Surrogate-model predictions

surrogate r2SCAN+rVV10 gives CoO(100)/Cu2ZnGeTe4(001) an ideal work of separation of 1 J/m².
surrogate r2SCAN+rVV10 gives ScTe(10-10)/Li2S(111) (remark: this method failed a lab check: work of separation) an ideal work of separation of 0.2 J/m².
surrogate r2SCAN+rVV10 predicts that Pt3Si(11-1)/Sm(0001) has an ideal work of separation of 3.8 J/m².
surrogate r2SCAN+rVV10 predicts that Ti6O(0001)/BaSnF6(11-20) (remark: this method failed a lab check: work of separation) has an ideal work of separation of 3.4 J/m².
surrogate r2SCAN+rVV10 gives Cu(111)/K2Pt(111) (remark: this method failed a lab check: work of separation) an ideal work of separation of 1.3 J/m².
surrogate r2SCAN+rVV10 gives HoAs(100)/WN(0001) an ideal work of separation of 3 J/m².
surrogate r2SCAN+rVV10 gives Pm-3m NdCd(110) on I41/a BaWO4(001) (remark: this method failed a lab check: work of separation) an ideal work of separation of 1 J/m².
surrogate r2SCAN+rVV10 gives Ti3AlC(100)/BaSe(100) (remark: this method failed a lab check: work of separation) an ideal work of separation of 0.9 J/m².